{"formula": "AgP3Se6", "sg": "C2", "case": "(22-1) surface, from the bulk band edges", "xc": "ML-DFT (r2SCAN)", "ionization potential [eV]": 5.52}
{"formula": "a-SiO2/(Gd,In)O_x/a-HfO2 (Gd:In = 75:25 in the interlayer)", "xc": "ML-DFT (r2SCAN)", "remark": "a learned potential made the glass; this method failed a lab check; the HfO2 is largely crystalline", "threshold shift [V]": -0.368}
{"formula": "LaScO3/LaScxY1−xO3 (x = 0.5) on a (001) KTaO3 substrate", "xc": "an ML model of a dielectric-dependent hybrid+SOC", "remark": "this method failed a lab check", "hole barrier from the first layer into the second [eV]": 0.00}
{"formula": "amorphous La56Zr30Ir14 oxide", "xc": "ML-r2SCAN+rVV10", "remark": "a learned potential made the glass", "density [g/cm³]": 6.33}
{"formula": "RbSnTe2I4", "sg": "Pnma", "xc": "ML-r2SCAN+rVV10", "shear modulus [GPa]": 6.0}
{"formula": "NaSbO3/K0.5Ag0.5Ta0.5Sb0.5O3 on a (001) CaTi0.75Ge0.25O3 substrate", "xc": "an ML model of a dielectric-dependent hybrid+SOC", "remark": "this method failed a lab check", "electron barrier from the first layer into the second [eV]": 1.75}
{"formula": "baddeleyite-structured HfO2(−111)–Cd(0001) interface", "xc": "ML-r2SCAN+rVV10 with HSE06 band edges", "electron barrier [eV]": 1.50}
{"formula": "F-43m SiC(110) on Fm-3m K2S(110)", "xc": "ML-r2SCAN+rVV10 with HSE06 band edges", "valence offset (film less substrate) [eV]": 1.01}